Calculated results with some random noise added

At the approximate HSE06 level, Ag hopping between interstitial positions in garnet Y3Al5O12 in Ia-3d (+1 charge state) shows a barrier to long-range migration in three dimensions of 0.94 eV.
At the approximate r2SCAN level, Au hopping between interstitial positions in tetragonal SrTiO3 in I4/mcm (+3 charge state) (remark: r2SCAN's barrier changed by -0.31 eV from the smaller supercell to the larger, so it may not be converged in the cell's size) shows a barrier to long-range migration in three dimensions of 2.51 eV.
According to approximate r2SCAN, Mg migration by the interstitial mechanism in Sc2O3 in Ia-3 (bixbyite, charge +2) (remark: 1 of the search's elastic bands or relaxations gave no result, which could hide a lower path) has a barrier to long-range migration in three dimensions of 1.4 eV.
According to approximate r2SCAN, F migration by the vacancy mechanism in HfSiO4 in I41/amd (zircon-type, on O's site, paired with a vacancy of O, charge +1) has a barrier to long-range migration in three dimensions of 3.89 eV.
At the approximate HSE06 level, F hopping between interstitial positions in bixbyite In2O3 in Ia-3 (-1 charge state) shows a barrier to long-range migration in three dimensions of 2.41 eV.
According to approximate r2SCAN, W hopping between interstitial positions in anatase TiO2 in I4_1/amd (+4 charge state) has a barrier to long-range migration in three dimensions of 2.35 eV.
According to approximate r2SCAN, vacancy-assisted diffusion of substitutional S on O sites in β-Ga2O3 in C2/m (+2 charge state) has a migration barrier along [0 1 0] of 2.11 eV.
At the approximate r2SCAN level, Be migration by the interstitial mechanism in GaAs in F-43m (zinc-blende, charge +2) shows a barrier to long-range migration in three dimensions of 0.63 eV.
According to approximate r2SCAN, Br hopping between interstitial positions in corundum Al2O3 in R-3c (+1 charge state) has a barrier to long-range migration in three dimensions of 1.68 eV.
According to approximate HSE06, La hopping between interstitial positions in monoclinic ZrO2 in P2_1/c (+3 charge state) has a migration barrier along [1 -1 0] of 2.38 eV.
At the approximate r2SCAN level, Ca hopping between interstitial positions in ordered zinc-blende Si0.5Ge0.5 in F-43m (+2 charge state) shows a barrier to long-range migration in three dimensions of 1.47 eV.
According to approximate r2SCAN, O hopping between interstitial positions in fluorite-type CaF2 in Fm-3m (neutral) has a barrier to long-range migration in three dimensions of 0.41 eV.
At the approximate r2SCAN level, Si hopping between interstitial positions in bulk 2H-MoS2 in P6_3/mmc (+2 charge state) shows a migration barrier within the (0 0 1) plane of 0.66 eV.
At the approximate r2SCAN level, Cl migration by the vacancy mechanism in WSe2 in P63/mmc (bulk 2H, on Se's site, paired with a vacancy of Se, charge +1) shows a migration barrier within the (0 0 1) plane of 3.3 eV.
At the approximate r2SCAN level, He migration by the interstitial mechanism in SiC in F-43m (3C, charge 0) shows a barrier to long-range migration in three dimensions of 1.61 eV.
At the approximate r2SCAN level, Au migration by the interstitial mechanism in ZnSe in F-43m (zinc-blende, charge +1) shows a barrier to long-range migration in three dimensions of 0.44 eV.
According to approximate r2SCAN, Ti hopping between interstitial positions in wurtzite GaN in P6_3mc (+3 charge state, unpaired electrons: 1) has a migration barrier within the (0 0 1) plane of 2.19 eV.
At the approximate r2SCAN level, P hopping between interstitial positions in bulk 2H-WS2 in P6_3/mmc (-1 charge state) shows a migration barrier within the (0 0 1) plane of 2.58 eV.
According to approximate r2SCAN, Si migration by the interstitial mechanism in BeO in P63mc (wurtzite, charge +4) (remark: In r2SCAN another form that isn't compact lies up to 0.5 eV below the one that the barrier counts from) has a migration barrier within the (0 0 1) plane of 2.52 eV.
At the approximate HSE06 level, vanadium migration by the interstitial mechanism in ZrSiO4 in I41/amd (zircon-type, charge +2, unpaired electrons: 3) shows a migration barrier along [0 0 1] of 1.21 eV.
At the approximate r2SCAN level, Na hopping between interstitial positions in α-quartz GeO2 in P3_121 (+1 charge state) (remark: 1 of the search's elastic bands or relaxations gave no result, which could hide a lower path) shows a migration barrier along [0 0 1] of 0.17 eV.
At the approximate r2SCAN level, Au hopping between interstitial positions in wurtzite AlN in P6_3mc (+1 charge state) shows a migration barrier within the (0 0 1) plane of 1.19 eV.
According to approximate HSE06, Sn hopping between interstitial positions in zinc-blende ZnTe in F-43m (+2 charge state) has a barrier to long-range migration in three dimensions of 1.05 eV.
At the approximate r2SCAN level, Na hopping between interstitial positions in hexagonal BN in P6_3/mmc (+1 charge state) shows a migration barrier within the (0 0 1) plane of 0.63 eV.
At the approximate HSE06 level, Al hopping between interstitial positions in zinc-blende GaP in F-43m (+3 charge state) shows a barrier to long-range migration in three dimensions of 1.05 eV.
At the approximate HSE06 level, Cu migration by the interstitial mechanism in SnO in P4/nmm (tetragonal, charge +1) shows a migration barrier within the (0 0 1) plane of 0.16 eV.
According to approximate r2SCAN, Ta migration by the interstitial mechanism in HfO2 in Pca21 (polar orthorhombic, charge +2, unpaired electrons: 1) (remark: r2SCAN's barrier changed by +0.33 eV from the smaller supercell to the larger, so it may not be converged in the cell's size) has a migration barrier along [0 0 1] of 2.12 eV.